Surrogate-model predictions for possibly hypothetical materials:

Compound, Functional, Remark, Result
amorphous SiO2/HfO2 stack with an oxide layer whose cations are 50% boron and 50% gadolinium, ML-DFT (r2SCAN), a learned potential made the glass; this method failed a lab check; the HfO2 is largely crystalline, Vth shift -0.32 V
Zn0.9375Cd0.0625S0.1875Se0.8125/AlAs0.625P0.375 on GaAs(001), ML-HSE06 + spin-orbit coupling, this method failed a lab check, conduction band discontinuity ΔEc (positive if higher in AlAs0.625P0.375) 0.0 eV